Within ML-DFT-r2SCAN, Ni10Pd6Pt9 (space group P4/m) is found to have a lowest plasma frequency of 4.25 eV. Within ML-r²SCAN+rVV10, Fm-3m ZrB12(111) on Pnma MoO3(100) is found to have a shortest distance across of 1.39 Å. Within ML-DFT-r2SCAN, AuNb₅Ta₂ (space group I4/mmm) is found to have a permittivity at 633 nm (ε2) of 25.6. Within ML-DFT-r2SCAN, Sr2BaWN4 (space group Pmn21) is found to have a formation energy with spin-orbit coupling of -1.09 eV/atom. Within ML-DFT-r2SCAN, MgNiRhRu (space group F-43m) is found to have a spin polarisation at Fermi level of -34 %. Within ML-DFT-r2SCAN, Ni₃₀CoIn₆Be₅La₃ (space group C2/m) is found to have a spin polarisation of current of 31 %. CaPt7Cu24 (space group P1) was studied in ML-DFT-r2SCAN, where its states at Fermi level equals 0.319 per eV per atom. ScTi3O3N3 (space group I213) was studied in ML-DFT-r2SCAN, where its density equals 4.20 g/cm³. double perovskite NbCoSr₂O₆ (space group Fm-3m) was studied in ML-DFT-r2SCAN, where its estimated least direct gap slope with log volume equals -3.14 eV. Within ML-DFT-r2SCAN, Hf4Mo3Cr (space group P4/mmm) is found to have a universal anisotropy index of 0.39. Within ML-DFT-r2SCAN, RhNiB2 (space group P-6m2) is found to have a density of 8.33 g/cm³. Within ML-DFT-HSE06, TiSr₂GeO₆ (space group R3) is found to have an estimated least direct gap of 4.67 eV.